Neural-network predictions (not simulated directly).

compound & space group & system & method & remark & result \\
\hline
tetragonal Ti$_{2}$TaV$_{3}$C$_{4}$ & P4/nmm, no. 129 & - & ML-r²SCAN & - & size of the spin polarisation at Fermi level 0.2 % \\
triclinic CuMoO$_{3}$ & P-1, no. 2 & - & ML-r²SCAN & - & size of the spin polarisation at Fermi level 28.1 % \\
tetragonal Ba$_{2}$InGa$_{3}$Si$_{4}$ & P-4m2, no. 115 & - & ML-r²SCAN & - & highest plasma frequency 6.37 eV \\
monoclinic KSrCdBr$_{5}$ & C2/c, no. 15 & - & ML-r²SCAN+rVV10 & - & hole density of states mass 4.9 m_e \\
tetragonal CuTaN & P4/nmm, no. 129 & - & ML-r²SCAN & - & volume 11.5 Å³ per atom \\
TiSiPb6O16 & Immm & - & ML-r²SCAN & - & birefringence 0.137 \\
triclinic Mg$_{6}$Ta$_{3}$Ti$_{8}$Ga$_{3}$Cu & P-1, no. 2 & - & ML-r²SCAN & - & interband ε2 (1.5 eV) 31.5 \\
tetragonal WCa$_{8}$ & I4/mmm, no. 139 & - & ML-r²SCAN & - & mean interband ε2 from 800 to 2500 nm 31.1 \\
Pb(001) on CaF2(110) (fluorite structure) & - & - & ML-r²SCAN+rVV10 & - & spacing 3.09 Å \\
rhombohedral NbOCl & R3m, no. 160 & - & ML-HSE06 & - & predicted least direct gap 1.84 eV \\
TaV2C2 & C2/m & - & ML-r²SCAN & - & magnetisation 0.020 T \\
orthorhombic Cd$_{2}$OS & Cmce, no. 64 & substitutional N on the S site & ML-r²SCAN+rVV10 with HSE06 band edges & further charges may be stable & transition level below conduction band (0/-1) 0.41 eV \\
tetragonal GaPt$_{5}$Zn$_{4}$ & P4/mmm, no. 123 & - & ML-r²SCAN & - & hydrostatic bulk modulus 196 GPa \\
LaAl3 & Cmcm & - & ML-r²SCAN & - & least unscreened plasma energy over polarisations 2.19 eV \\
tetragonal La$_{6}$MgAg & I4/mmm, no. 139 & - & ML-r²SCAN & - & interband ε2 (3 eV) 8.4 \\
amorphous P35Ta31Zr25Nb9 oxide & - & - & ML-r²SCAN+rVV10 & a learned potential made the glass & mean bond length 1.898 Å \\
Mg3Ga3SbAs4 & P-1 & - & ML-HSE06 & - & predicted least direct gap 1.11 eV \\
monoclinic Sr$_{2}$LaAlTe$_{4}$ & P2/m, no. 10 & - & ML-r²SCAN+rVV10 & - & transverse sound speed 2.09 km/s \\
hexagonal NaMgAsO$_{4}$ & P6$_{3}$, no. 173 & - & ML-r²SCAN shifted to the HSE06 gap & - & refractive index at 589 nm (across c) 1.60 \\
orthorhombic Rb$_{2}$Mg$_{2}$Si$_{2}$O$_{7}$ & Pnn2, no. 34 & - & ML-r²SCAN & - & size of hydrostatic d 0.43 pC/N \\
hexagonal Ga$_{3}$P$_{4}$ & P6$_{3}$/mmc, no. 194 & - & ML-r²SCAN+rVV10 & - & reflectance (550 nm) 38.3 % \\
monoclinic Hf$_{4}$TeSe$_{2}$O$_{14}$ & P2$_{1}$/c, no. 14 & at T = 300 K & ML-r²SCAN & - & lattice thermal conductivity in 100 nm grains 2.33 W/(m K) \\
hexagonal LaRh$_{2}$SbO & P6/mmm, no. 191 & - & ML-r²SCAN & - & interband ε2 (5 eV) 6.84 \\
hexagonal RaCu(CO$_{3}$)F$_{2}$ & P6$_{3}$/m, no. 176 & at T = 300 K & ML-r²SCAN & - & heat capacity weighted anharmonic linewidth percent of frequency 3.94 \\
rhombohedral Ca$_{8}$SbP$_{3}$Si$_{4}$ & R-3m, no. 166 & - & ML-r²SCAN+rVV10 & - & interband ε2 (0.75 eV) 2.88 \\
tetragonal YMnAgSi$_{2}$ & I-4m2, no. 119 & - & ML-r²SCAN & - & density 5.77 g/cm³ \\
orthorhombic Ca$_{4}$Mg$_{6}$ScIn$_{2}$Au$_{5}$ & P222, no. 16 & - & ML-r²SCAN & - & vibrational free energy (600 K) -191 meV/atom \\
Rb2ScPuS4 & P2/m & - & ML-r²SCAN+rVV10 & - & cohesive energy 4.72 eV/atom \\
monoclinic Y$_{4}$Ni$_{2}$AgSn$_{4}$ & C2/m, no. 12 & - & ML-r²SCAN & - & interband ε2 (5 eV) 8.6 \\
Ge2Pt4CN3 & R-3m & - & ML-r²SCAN & - & resistivity times mean free path along worst axis 35.3 ×10⁻¹⁶ Ω m² \\
orthorhombic Y$_{6}$TaNbTe$_{6}$Se$_{2}$ & C222, no. 21 & - & ML-r²SCAN+rVV10 & - & interband ε2 (0.75 eV) 16.4 \\
tetragonal Ca$_{2}$Hg & I4/mmm, no. 139 & - & ML-r²SCAN+rVV10 & - & least unscreened plasma energy over polarisations 4.53 eV \\